Rh2Si on diamond(111); ML-r²SCAN with HSE06 band edges (remark: this method failed a lab check); Φ_Bn 4.4 eV